Surrogate-model predictions

surrogate HSE06 run on 4H-SiC, Oᵢ-Cuᵢ complex finished: association energy (energy released on pairing) for Cuᵢ (q = +1) + Oᵢ (q = 0) ⇌ (Cuᵢ-Oᵢ) (q = +1) = 0.85 eV
estimated HSE06 run on baddeleyite-type HfO₂, W_Hf-As_O complex (remark: shallow levels aren't counted) finished: (-/2-) thermodynamic transition level above the valence band edge = 4.97 eV